Machine-learning estimates, not calculations

CoGe(110) deposited on Au(110) by ML-predicted r²SCAN+rVV10 → work of separation 2.5 J/m²
I4/mmm Hf3Te2(001) on Fm-3m NaBr(100) by ML-predicted r²SCAN+rVV10 (remark: this method failed a lab check: work of separation) → work of separation 0.2 J/m²
NbP(101) deposited on Sr2NI(0001) by ML-predicted r²SCAN+rVV10 (remark: this method failed a lab check: work of separation) → work of separation 0.2 J/m²
CuZn(110) bonded to SrMoO4(001) by ML-predicted r²SCAN+rVV10 (remark: this method failed a lab check: a work of adhesion's change between two substrates) → work of separation 0.5 J/m²
Fm-3m Al(111) on Fm-3m TaN(100) by ML-predicted r²SCAN+rVV10 → work of separation 1.9 J/m²
TiB(210) deposited on α-W(100) by ML-predicted r²SCAN+rVV10 → work of separation 6.1 J/m²
NbPd3(001) deposited on CuAu3(100) by ML-predicted r²SCAN+rVV10 → work of separation 4.4 J/m²
P63/mmc AlTi4N3(0001) on R-3m RbSmSe2(10-14) by ML-predicted r²SCAN+rVV10 (remark: this method failed a lab check: work of separation) → work of separation 1.8 J/m²
Ti9Se2(100) deposited on Y2BiO2(101) by ML-predicted r²SCAN+rVV10 → work of separation 2.4 J/m²
RbYS2(11-20) deposited on trigonal La2O3(01-11) by ML-predicted r²SCAN+rVV10 → work of separation 0.9 J/m²
LaBi(100) deposited on Nb3S4(11-20) by ML-predicted r²SCAN+rVV10 → work of separation 0.7 J/m²
Pnma SrNbO3(010) on F-43m AlP(100) by ML-predicted r²SCAN+rVV10 (remark: this method failed a lab check: work of separation) → work of separation 2.1 J/m²
HoTe(100) deposited on Ca4As2O(001) by ML-predicted r²SCAN+rVV10 (remark: this method failed a lab check: work of separation) → work of separation 0.6 J/m²
R-3m B6O(10-11) on Pnma BaCO3(100) by ML-predicted r²SCAN+rVV10 → work of separation 1.6 J/m²
ThNi2(10-11) deposited on ZnAs(010) by ML-predicted r²SCAN+rVV10 (remark: this method failed a lab check: work of separation) → work of separation 2 J/m²
HfSi(210) deposited on HfO2(010) (Pbca) by ML-predicted r²SCAN+rVV10 (remark: this method failed a lab check: work of separation) → work of separation 1.8 J/m²
BaMoO3(100) deposited on TiAl(110) by ML-predicted r²SCAN+rVV10 → work of separation 3.5 J/m²
F-43m HoNiSb(110) on Fm-3m Li2Te(110) by ML-predicted r²SCAN+rVV10 → work of separation 1.2 J/m²
ThNi2(0001) deposited on monoclinic Ga2O3(100) by ML-predicted r²SCAN+rVV10 (remark: this method failed a lab check: work of separation) → work of separation 1.9 J/m²
Cu2CdGeTe4(110) deposited on BaZrO3(110) by ML-predicted r²SCAN+rVV10 → work of separation 0.9 J/m²
LuRh2(111) deposited on AlTi4N3(0001) by ML-predicted r²SCAN+rVV10 → work of separation 5.6 J/m²
NdBO3(100) deposited on ZnPdF6(0001) by ML-predicted r²SCAN+rVV10 → work of separation 1.5 J/m²
P-31c Ti6O(0001) on P63/mmc WB2(0001) by ML-predicted r²SCAN+rVV10 → work of separation 7.7 J/m²
Bi2In4S9(100) deposited on MnS(100) by ML-predicted r²SCAN+rVV10 → work of separation 0.4 J/m²
Sb(0001) on Ti-ended Ti2AlC(0001) (211 MAX structure) by ML-predicted r²SCAN+rVV10 (remark: this method has passed no lab check, and failed one on pairs that react) → work of separation 2.3 J/m²
P63/mmc Dy(10-10) on I4/mmm TiAl3(112) by ML-predicted r²SCAN+rVV10 → work of separation 2.4 J/m²
ZrPtGe(001) deposited on K2Se3(110) by ML-predicted r²SCAN+rVV10 (remark: this method failed a lab check: work of separation) → work of separation 1.3 J/m²
Au(110) deposited on Mg3NF3(100) by ML-predicted r²SCAN+rVV10 (remark: this method failed a lab check: work of separation) → work of separation 1.3 J/m²
PdSi(101) deposited on CdO(100) by ML-predicted r²SCAN+rVV10 (remark: this method failed a lab check: work of separation) → work of separation 1.4 J/m²
Ta2Te3(20-1) deposited on Zr2Ni(101) by ML-predicted r²SCAN+rVV10 → work of separation 1.6 J/m²
I-4 Zr3Te(110) on Fm-3m AgCl(110) by ML-predicted r²SCAN+rVV10 (remark: this method failed a lab check: work of separation) → work of separation 3.1 J/m²
NdAlO3(0001) deposited on GaF3(01-12) by ML-predicted r²SCAN+rVV10 → work of separation 1.8 J/m²